README: all listed values are machine-learned estimates of what the stated method would give and should not be cited as calculations or measurements. Some random noise has been added.

Result for the W_i defect at an interface site in the Mg (hcp)/Si (110) stack (remark: an idealized interface), ML-estimated r2SCAN level, segregation energy (energy change on moving the dopant from inside the semiconductor to its most stable interface site): about -1.7 eV.
Within the ML-estimated HSE06 approximation, the binding energy E_b for neutral defects (> 0 is attractive) for interstitial Hf next to interstitial Zn in hexagonal La2O3 (P-3m1) takes the value about 0.9 eV.
Evaluating the binding energy (positive if they attract) (between neutral defects) for Mn on Si's site next to interstitial Nb in diamond cubic Si (Fd-3m) with ML-estimated HSE06 gives 2.4 eV.
With ML-estimated r2SCAN, the interface segregation energy for the gold interstitial where Y₃Si₅ (AlB2 type with ordered vacancies) meets Ge (110) (remark: an idealized interface) is -3.5 eV.
The ML-estimated r2SCAN number for the segregation energy (final minus initial energy as the dopant leaves the semiconductor interior for the best interface site) of an interstitial niobium atom at the interface that SiGe (100) forms with ZrNi₂Ga (remark: an idealized interface) is about -2.93 eV.
